Learned estimates of DFT results for known or invented materials

orthorhombic SrMgIn2 [No. 63], (010)-oriented surface / an ML model of the study of adsorption in HSE06 (starting from r²SCAN's structures) / ΔE_O* (HSE06): -1.0 eV
hexagonal ScZr2N2Te [No. 194], (10-11)-oriented surface / an ML model of the study of adsorption in HSE06 (starting from r²SCAN's structures) / ΔE_H* (HSE06): -1.1 eV
orthorhombic ordered In0.5Al0.5Te [No. 62], (013)-oriented surface / an ML model of the study of adsorption in HSE06+D4 (starting from r²SCAN+rVV10's structures) / ΔE_O* (HSE06+D4): -0.2 eV
hexagonal Sc7TaB16 [No. 191], (10-10)-oriented surface / ML-RPBE / Cl adsorption energy (RPBE): -2.4 eV
TiCd3O6 [Cmcm], (001) surface / an ML model of the study of adsorption in HSE06 (starting from r²SCAN+U's structures) / HSE06 adsorption energy of NH3: -1.2 eV
RbMo3Se3 [P63/m], (0001) surface / ML-r2SCAN / E_ad of H using r²SCAN: 0.9 eV
monoclinic Ti2Nb4N3Cl6 [No. 12], (100)-oriented surface / ML-RPBE / H adsorption energy (RPBE): 0.5 eV
monoclinic Cr4Si3 [No. 12], (102)-oriented surface / ML-RPBE / H adsorption energy (RPBE): -0.5 eV
RhPt9Zn2 [P4/mmm], (110) surface / ML-r2SCAN / E_ad of H using r²SCAN: -0.6 eV
cubic Rh2PMo [No. 225], (110)-oriented surface / an ML model of the study of adsorption in HSE06 (starting from r²SCAN's structures) / HSE06 adsorption energy of OH: -0.5 eV
tetragonal Ba3LaB4 [No. 109], (001)-oriented surface / ML-RPBE / H adsorption energy (RPBE): -0.6 eV
orthorhombic TiSi [No. 62], (210)-oriented surface / ML-BEEF-vdW, on RPBE's structures / ΔE_ads of H* (DFT, BEEF-vdW): -0.1 eV
trigonal SrZn7O8 [No. 156], (11-20)-oriented surface / an ML model of the study of adsorption in HSE06+D4 (starting from r²SCAN's structures) / ΔE_H* (HSE06+D4): 0.3 eV
La3CoO7 [Cmcm], (010) surface / ML-RPBE / ΔE_ads(OH) at the RPBE level: 1.0 eV
orthorhombic Fe2CoPd5 [No. 55], (041)-oriented surface / ML-r2SCAN / adsorption energy of HCOO calculated with the r²SCAN functional: -1.8 eV
triclinic Fe7TiO12 [No. 1], (110)-oriented surface / an ML model of the study of adsorption in HSE06 (starting from r²SCAN's structures) / ΔE_H* (HSE06): -1.0 eV